Neural-network predictions for known or invented materials

Ru3Sn2Te2 (space group Pmn21), Te migration by the vacancy mechanism, path: the easiest | ML-r²SCAN on a learned potential's paths | migration energy: 1.99 eV
Fe2O3 (space group R-3c), O migration by the vacancy mechanism, charge: -2, path: the easiest | ML-r²SCAN+U on a learned potential's paths | migration energy: 1.30 eV
monoclinic Bi₄V₂O₁₁ (space group No. 5), Oᵢ migration, ion charge: 1, path: the easiest | ML-r²SCAN on a learned potential's paths | migration energy: 1.02 eV
Sc4C3 (space group I-43d), Sc migration by the vacancy mechanism, charge: 3, path: the easiest | ML-r²SCAN on a learned potential's paths | migration energy: 0.92 eV
La3Ga3Cr2O12 (space group Ia-3d), O migration by the vacancy mechanism, charge: -2, path: the easiest | ML-r²SCAN+U on a learned potential's paths | migration energy: 0.84 eV
hexagonal Cu (copper) (space group No. 194), Cuᵢ migration, path: the easiest | ML-r²SCAN on a learned potential's paths | migration energy: 0.04 eV
cubic Fe₃Sn (space group No. 221), Fe vacancy hopping, path: the easiest | ML-r²SCAN on a learned potential's paths | migration energy: 0.89 eV
triclinic Nd₂Ni₃Sb₃AuSe (space group No. 1), Niᵢ migration, path: the easiest | ML-r²SCAN on a learned potential's paths | migration energy: 0.73 eV
CaS (space group Fm-3m), Ca migration by the interstitial mechanism, charge: 2, path: the easiest | ML-HSE06 on a learned potential's paths | migration energy: 0.97 eV
orthorhombic In₂SeS₂ (space group No. 69), In vacancy hopping, ion charge: 3, path: the easiest | ML-HSE06 on a learned potential's paths | migration energy: 0.77 eV
cubic Y₂O₃ (yttrium(III) oxide) (space group No. 206), Y vacancy hopping, ion charge: 3, path: the easiest | ML-HSE06 on a learned potential's paths | migration energy: 2.46 eV
orthorhombic ZnInGeAs₃ (space group No. 20), Znᵢ migration, ion charge: 3, path: the easiest | ML-r²SCAN on a learned potential's paths | migration energy: 0.57 eV